{"compound": "Nb3Fe2TeI2Br3", "space_group": "P3m1", "method": "ML-r2SCAN+rVV10", "conduction-band effective mass parallel to the ab plane [m_0]": 1.85}
{"compound": "Li2Ac2Ti3O10", "space_group": "No. 139", "method": "ML-r²SCAN", "conduction-band effective mass parallel to the ab plane [m_0]": 0.42}
{"compound": "Na6SrO4", "space_group": "P42/nmc", "method": "ML-r²SCAN", "conduction-band effective mass parallel to the ab plane [m_0]": 0.45}
{"compound": "RbNaEuNbO5", "space_group": "No. 129", "method": "ML-r²SCAN", "conduction-band effective mass parallel to the ab plane [m_0]": 13.1}
{"compound": "K5Na4C2S6Br3O2", "space_group": "No. 160", "method": "ML-r²SCAN", "conduction-band effective mass parallel to the ab plane [m_0]": 1.74}
{"compound": "LaScO3", "space_group": "No. 99", "method": "ML-r2SCAN+U", "conduction-band effective mass parallel to the ab plane [m_0]": 0.67}
{"compound": "Rb2MnCdAs2", "space_group": "No. 115", "method": "ML-r2SCAN+rVV10", "conduction-band effective mass parallel to the ab plane [m_0]": 0.160}
{"compound": "Na2TiF6", "space_group": "No. 186", "method": "ML-r²SCAN", "conduction-band effective mass parallel to the ab plane [m_0]": 34}
{"compound": "Ag3PbMn2Cl9", "space_group": "No. 164", "method": "ML-r2SCAN+U+rVV10", "conduction-band effective mass parallel to the ab plane [m_0]": 0.73}
{"compound": "Mg3BSb3", "space_group": "P63/m", "method": "ML-r2SCAN+rVV10", "conduction-band effective mass parallel to the ab plane [m_0]": 0.71}
{"compound": "Hf3GeO8", "space_group": "No. 121", "method": "ML-r²SCAN", "conduction-band effective mass parallel to the ab plane [m_0]": 1.61}
{"compound": "Mg3SbN", "space_group": "P63/mmc", "method": "ML-r2SCAN+rVV10", "conduction-band effective mass parallel to the ab plane [m_0]": 0.34}
{"compound": "CsTa3SeIBr7", "space_group": "No. 156", "method": "ML-r2SCAN+rVV10", "conduction-band effective mass parallel to the ab plane [m_0]": 5.1}
{"compound": "FrTl(SeH)2", "space_group": "No. 87", "method": "ML-r²SCAN", "conduction-band effective mass parallel to the ab plane [m_0]": 0.33}
{"compound": "Tl2Ti(IO3)6", "space_group": "No. 148", "method": "ML-r²SCAN", "conduction-band effective mass parallel to the ab plane [m_0]": 5.3}
{"compound": "BaZnSnWO6", "space_group": "R3m", "method": "ML-r²SCAN", "conduction-band effective mass parallel to the ab plane [m_0]": 1.90}
{"compound": "Na3Y2ScS6", "space_group": "R-3m", "method": "ML-r²SCAN", "conduction-band effective mass parallel to the ab plane [m_0]": 0.66}
{"compound": "YInO2", "space_group": "R3m", "method": "ML-r2SCAN+rVV10", "conduction-band effective mass parallel to the ab plane [m_0]": 0.45}
{"compound": "MnIn2SrO6", "space_group": "R3", "method": "ML-r2SCAN+U", "conduction-band effective mass parallel to the ab plane [m_0]": 2.38}
{"compound": "AgYF6", "space_group": "R-3", "method": "ML-r2SCAN+U", "conduction-band effective mass parallel to the ab plane [m_0]": 19.7}
{"compound": "AlCr(BO3)2", "space_group": "No. 148", "method": "ML-r2SCAN+U", "conduction-band effective mass parallel to the ab plane [m_0]": 4.2}
{"compound": "BaTl2Te2", "space_group": "P-3m1", "method": "ML-r2SCAN+rVV10", "conduction-band effective mass parallel to the ab plane [m_0]": 0.35}
{"compound": "Ca2OS", "space_group": "No. 129", "method": "ML-r²SCAN", "conduction-band effective mass parallel to the ab plane [m_0]": 0.39}
{"compound": "RbIn3As2Te2", "space_group": "No. 119", "method": "ML-r2SCAN+rVV10", "conduction-band effective mass parallel to the ab plane [m_0]": 0.076}